These calculated values have been blurred a little, so none is exact

At the approximate HSE06 level, K_int in charge state +1 in YOF (rhombohedral) shows an energy barrier for diffusion (excluding formation) (within the (0 0 1) plane) of 2.33 eV.